ML estimates for possibly hypothetical materials (not first-principles results).

Calculations on a FeCo2Ga/AlGaN2(000-1) Schottky contact with ML-r2SCAN yield an interfacial energy σ of 2.88 J/m².
With ML-r2SCAN, we obtain for Al7Co7PdPt15Au9 (P212121, No. 19) a shear modulus of 59 GPa.